Estimates from a network trained on simulations for materials that may not exist (not first-principles results):

ML-r2SCAN with HSE06 band edges gives the Oᵢ defect in PtGe₁₁O₂₄ (C2, No. 5) (in the growth environment that most promotes this defect) (remark: further charges may be stable) an energy of defect formation with the Fermi level at the gap centre of 3.26 eV.
ML-r2SCAN+rVV10 with HSE06 band edges gives Zn vacancy in CaZn4S5 (I-4) (in the growth that favours it most) (remark: further charges may be stable) an energy of defect formation with the Fermi level at the gap centre of 1.28 eV.
an ML model of the study of a defect (r2SCAN, against HSE06's band edges) gives interstitial O in ErSbO4 (I41/a) (remark: further charges may be stable) a defect formation energy for a midgap Fermi level, minimized over the allowed atomic chemical potentials of 3.08 eV.
ML-r2SCAN with HSE06 band edges predicts that the S_Bi defect in BiFeNb (F-43m, No. 216) (in the growth environment that most promotes this defect) (remark: further charges may be stable) has an energy of defect formation with the Fermi level at the gap centre of 2.38 eV.
ML-r2SCAN with HSE06 band edges gives the Oᵢ defect in Pd₂La₂O₅ (P4₂/m, No. 84) (in the growth environment that most promotes this defect) (remark: further charges may be stable) an energy of defect formation with the Fermi level at the gap centre of 1.67 eV.
ML-r2SCAN with HSE06 band edges predicts that Dy on Mg's site in MgAl2C2 (P-3m1) (in the growth that favours it most) (remark: further charges may be stable) has an energy of defect formation with the Fermi level at the gap centre of 0.75 eV.
ML-r2SCAN with HSE06 band edges predicts that the V_Y defect in YMg₂AgS₄ (I-42m, No. 121) (in the growth environment that most promotes this defect) (remark: further charges may be stable) has an energy of defect formation with the Fermi level at the gap centre of 2.18 eV.
ML-r2SCAN+rVV10 with HSE06 band edges predicts that Fe on Cu's site in Cu2InAlTe4 (I-4) (in the growth that favours it most) (remark: further charges may be stable) has an energy of defect formation with the Fermi level at the gap centre of 0.74 eV.